C solute in Al at 800 K by ML-r²SCAN => free energy of segregation to grain boundaries -0.45 eV
YTaIr2 (I4/mmm) by ML-r²SCAN => formation energy -0.67 eV/atom
monoclinic Pd5Al6 (C2/m) by ML-r2SCAN+rVV10 => bulk modulus 146 GPa
tetragonal PbScRb (P4/nmm), (100) surface, from the bulk band edges by ML-HSE06 => ionization potential 2.93 eV
In0.3125Al0.5Ga0.1875As0.0625P0.9375/AlSb0.4375As0.5625 heterostructure, strained to GaAs (001) by ML-HSE06 + spin-orbit coupling (remark: this method failed a lab check) => hole barrier from the first layer into the second -0.88 eV
a-As0.39Ga0.32Bi0.29 by ML-r2SCAN+rVV10 (remark: a learned potential made the glass) => Young's modulus 42.3 GPa
Ac2Se3 (Pnma) by ML-r2SCAN and r2SCAN+rVV10 => static dielectric constant 17.3
CaIn21B2N7O25 (R-3m) by ML-r²SCAN => electron effective mass 0.218 m_e
largely disordered NiHf on amorphous HfO2 with 7 O/nm² between them by ML-r²SCAN (remark: a learned potential made the glass) => unrelaxed work of separation 3.96 J/m²
4H-SiC covered by a-Al0.7Ga0.3O1.29N0.14 by ML-r2SCAN with hybrid band edges (remark: a learned potential made the glass; this method failed a lab check) => electron barrier 0.05 eV
cubic PdBaS (P2_13) by ML-r2SCAN and r2SCAN+rVV10 => static dielectric constant 17.2
orthorhombic ZnCuAgSiN4 (Pna2_1), (100) surface by ML-BEEF-vdW, on RPBE's structures => adsorption energy of OH by BEEF-vdW 0.07 eV
BePt on a-SiO2 by ML-r²SCAN (remark: a learned potential made the glass; this method failed a lab check) => effective work function 4.33 eV
tetragonal Ru9MnTa2 (P4/mmm) by ML-r²SCAN => plasma frequency 4.71 eV
rhombohedral Np2CaBa3P6 (R-3m) by ML-HSE06 => estimated band gap 0.49 eV
I-42m Cu2ZnGeS4(001) on Fm-3m GeTe(100) by ML-r2SCAN+rVV10 with HSE06 band edges => valence offset (film less substrate) -0.68 eV